Estimates from a network trained on simulations.

ML-r2SCAN+U run on AlV(PO4)2F2 (#2), 300 K finished: LTC along the c-axis = 6.8 W/m·K
ML-r2SCAN shifted to the HSE06 gap run on Rb4CaZnF8 (#44) finished: optical constant n at 589 nm = 1.45
ML-r2SCAN meta-GGA run on RhPtAgBi (#216) finished: lowest bulk plasmon energy = 13.5 eV
ML-r2SCAN meta-GGA run on Li2Mo3S4 (P-1), neutral S vacancy finished: vacancy-induced Δμ_tot = -0.001 Bohr magnetons
ML-r2SCAN+U run on Li3Ho3Ir2O6 (P42/mnm), (110) surface, from the bulk band edges (remark: 4f levels left out) finished: CBM depth below vacuum = 2.23 eV
ML-r2SCAN meta-GGA run on Na3Mg(CO3)2Br (Fd-3) finished: speed of sound (longitudinal) = 5.84 km s⁻¹
ML-r2SCAN meta-GGA run on Fe2CoNi2Pd2 (#125) finished: d(log moment)/d(log volume) = 0.37
ML-r2SCAN meta-GGA run on LiPtIn2 (Fm-3m) finished: −ε_1/ε_2 at 633 nm = 0.03
ML-r2SCAN meta-GGA run on MgLaON (#99) finished: specific heat at constant volume at 298 K = 0.427 J/(g K)
ML-r2SCAN meta-GGA run on Ca3Ni6MgB2 (#166) finished: lowest bulk plasmon energy = 11.4 eV
ML-r2SCAN meta-GGA run on MgHfRh4Zn2 (#123) finished: solar energy absorption of an opaque layer = 42.6 %
ML-r2SCAN+U+rVV10 run on Mn3Cu3NiBr8Cl6 (#1) finished: energy separation to the next valence band of the same spin = 0.047 eV